Surrogate-model predictions

Crystal  Functional  Remark  Result
Ca4P2O (110) grown on Cu2ZnSiS4 (010)  ML-estimated r²SCAN+rVV10  -  interface separation energy 0.76 J/m^2
PtGe (001) grown on YIr2 (100)  ML-estimated r²SCAN+rVV10  -  interface separation energy 3.2 J/m^2
P63/mmc C(0001) on Fm-3m CaTe(100)  ML-estimated r²SCAN+rVV10  this method failed a lab check: work of separation  interface separation energy 0.23 J/m^2
Sr2Si (001) grown on PtS2 (0001)  ML-estimated r²SCAN+rVV10  -  interface separation energy 1.07 J/m^2
MnPt (001) grown on ScPd3 (111)  ML-estimated r²SCAN+rVV10  -  interface separation energy 3.42 J/m^2
Zr3Al3C5 (0001) grown on TiGe2 (111)  ML-estimated r²SCAN+rVV10  -  interface separation energy 2.01 J/m^2
Cmcm BaPd(010) on P-3m1 Ag2BaS2(10-11)  ML-estimated r²SCAN+rVV10  this method failed a lab check: work of separation  interface separation energy 0.83 J/m^2
Al (111) grown on PrCuS2 (001)  ML-estimated r²SCAN+rVV10  this method failed a lab check: work of separation  interface separation energy 0.86 J/m^2
Mg (0001)/TaC (110)  ML-estimated r²SCAN+rVV10  this method has passed no lab check, and failed one on pairs that react  work of interfacial separation per unit area 3.01 J/m^2
LiPb (11-20) grown on NaH (100)  ML-estimated r²SCAN+rVV10  this method failed a lab check: work of separation  interface separation energy 0.44 J/m^2
R-3 ZnTiO3(0001) on F-43m GaSb(100)  ML-estimated r²SCAN+rVV10  -  interface separation energy 0.88 J/m^2
Rh (111)/N-terminated Ti3AlN (001)  ML-estimated r²SCAN+rVV10  this method has passed no lab check, and failed one on pairs that react  work of interfacial separation per unit area 4.5 J/m^2
orthorhombic BaTiO3 (100) grown on MgAl2C2 (0001)  ML-estimated r²SCAN+rVV10  -  interface separation energy 2.2 J/m^2
PdGa (110) grown on NbTe4 (100)  ML-estimated r²SCAN+rVV10  -  interface separation energy 1.2 J/m^2
Fm-3m TbAs(100) on Pmmm KAuO2(010)  ML-estimated r²SCAN+rVV10  this method failed a lab check: work of separation  interface separation energy 0.32 J/m^2
MnPt (001) grown on KZnF3 (100)  ML-estimated r²SCAN+rVV10  this method failed a lab check: work of separation  interface separation energy 1.4 J/m^2
Ce (111)/N-terminated MoN (11−20)  ML-estimated r²SCAN+rVV10  this method has passed no lab check, and failed one on pairs that react  work of interfacial separation per unit area 3.53 J/m^2
Al (110) grown on PdAs2 (111)  ML-estimated r²SCAN+rVV10  -  interface separation energy 2.18 J/m^2
Ir (100) grown on KH (110)  ML-estimated r²SCAN+rVV10  this method failed a lab check: work of separation  interface separation energy 1.81 J/m^2
Co2B (101) grown on Pt (111)  ML-estimated r²SCAN+rVV10  -  interface separation energy 4.62 J/m^2
Ta6S (100) grown on c-BN (110)  ML-estimated r²SCAN+rVV10  this method failed a lab check: work of separation  interface separation energy 2.19 J/m^2
In2Si2O7 (110) grown on K2PtS2 (001)  ML-estimated r²SCAN+rVV10  -  interface separation energy 0.45 J/m^2
NiSi (001) grown on Ir3Si (101)  ML-estimated r²SCAN+rVV10  -  interface separation energy 4.35 J/m^2
TaB (001) grown on Cr2AlC (0001)  ML-estimated r²SCAN+rVV10  -  interface separation energy 4.91 J/m^2
Sb2S3 (100) grown on Ba2ZrS4 (001)  ML-estimated r²SCAN+rVV10  -  interface separation energy 0.36 J/m^2
YAlO3 (100) grown on LiTa3O8 (110)  ML-estimated r²SCAN+rVV10  -  interface separation energy 1.01 J/m^2
BiGaO3 (001) grown on triclinic HfZrO4 (001) [baddeleyite (001)]  ML-estimated r²SCAN+rVV10  -  interface separation energy 2.15 J/m^2
SrMg2As2 (0001) grown on cubic C (111)  ML-estimated r²SCAN+rVV10  -  interface separation energy 1.92 J/m^2
Ir(001) on Ta2Si(112) (CuAl2 structure)  ML-estimated r²SCAN+rVV10  this method has passed no lab check, and failed one on pairs that react  work of interfacial separation per unit area 5.62 J/m^2
Pm-3m Ba3SnO(110) on P4/nmm PrSF(001)  ML-estimated r²SCAN+rVV10  this method failed a lab check: work of separation  interface separation energy 0.67 J/m^2
LaRh2 (111) grown on Ir2P (111)  ML-estimated r²SCAN+rVV10  -  interface separation energy 2.97 J/m^2
CuZn (110)/LaInO3 (100)  ML-estimated r²SCAN+rVV10  this method failed a lab check: a work of adhesion's change between two substrates  work of interfacial separation per unit area 1.23 J/m^2